formula; symmetry; theory; remark; predicted electronic band gap [eV]
TbLaSe3 (terbium lanthanum selenide); No. 62; ML-HSE06 hybrid DFT; 4f levels left out; 1.0